Within ML-r2SCAN meta-GGA, the (101) face of Fe3TaGe2 (P2_1/m, No. 11) is found to have a work function of 4.52 eV.